* amorphous Sn79Ge21 oxide: ML-r2SCAN+rVV10 (remark: a learned potential made the glass) mass density (ρ) 6.12 g/cc